A fitted model's guesses for real and hypothetical materials:

With ML-r²SCAN, we obtain for Zn₂Si₃O₈ (R3̄m) an energy separation ΔE to the next valence band of 0.01 eV.